Neural-network predictions for possibly hypothetical materials (not calculations).

gadolinium magnesium titanium oxide (Gd2MgTiO6) in P2_1/c, no. 14 / ML-DFT (r2SCAN) / CBM effective mass 4.8 m_0
lithium chromium fluoride (Li2CrF6) in P2_1/c, no. 14 / ML-r2SCAN+U / CBM effective mass 19.9 m_0
Na2PH in Cmcm, no. 63 / ML-DFT (r2SCAN) / CBM effective mass 0.33 m_0
C10H6BrNO2 in P-1, no. 2 / ML-r2SCAN+rVV10 / CBM effective mass 6.2 m_0
cadmium cobaltite in Imma, no. 74 / ML-r2SCAN+U / CBM effective mass 1.12 m_0
H18C23S2N4O5 in P-1, no. 2 / ML-r2SCAN+rVV10 / CBM effective mass 10.1 m_0
Cu2SiO3 in Fdd2, no. 43 / ML-DFT (r2SCAN) / CBM effective mass 0.70 m_0
GdZr7O15F in Cm, no. 8 / ML-DFT (r2SCAN) / CBM effective mass 4.8 m_0
strontium yttrium manganese oxide (Sr2YMnO5) in Cmc2_1, no. 36 / ML-r2SCAN+U / CBM effective mass 3.9 m_0
Li5Br2Cl2F in P1, no. 1 / ML-r2SCAN+rVV10 / CBM effective mass 0.48 m_0
sodium yttrium actinium oxide (Na4YAc3O8) in R-3m, no. 166 / ML-DFT (r2SCAN) / CBM effective mass 0.44 m_0
copper zirconium tantalum sulfide (CuZrTaS5) in Cmc2_1, no. 36 / ML-r2SCAN+rVV10 / CBM effective mass 0.81 m_0